* Sr$_{2}$Sc$_{2}$SiO$_{7}$ (C2/m): ML-r2SCAN mean κ$_{lat}$ at 300 K with no phonon–isotope scattering (r2SCAN phonon BTE) 3.3 W m-1 K-1